Calculated results with some random noise added

Q: What does approximate hybrid DFT (HSE06) give for a pair made of sulfur substituting for oxygen and interstitial copper in monoclinic HfO2 (P2_1/c) (remark: the host may rearrange around S_O–Cu_i(+8); S_O–Cu_i(+8) may not be converged; the host may rearrange around S_O(+6); S_O(+6) may not be converged; a level of S_O–Cu_i may be missing)?
A: The binding energy Eb for S_{O}^{••••••} + Cu_{i}^{••} → (S_{O}–Cu_{i})^{••••••••} (positive = bound) is -1.98 eV.